| formula | symmetry | case | theory | remark | (+/0) CTL above the VBM [eV] |
|---|---|---|---|---|---|
| gadolinium sesquisulfide (Gd2S3) | #12 | sulfur vacancy | ML-r2SCAN with HSE06 band edges | further charges may be stable | 2.40 |
| MgSrSbF | #129 | antimony vacancy | ML-r2SCAN with HSE06 band edges | further charges may be stable | 1.53 |
| Sc2CF2 | #164 | iron replacing scandium | ML-r2SCAN+rVV10 with HSE06 band edges | further charges may be stable | 0.50 |
| ZnMg2O3 | #9 | aluminum replacing magnesium | ML-r2SCAN+rVV10 with HSE06 band edges | further charges may be stable | 4.14 |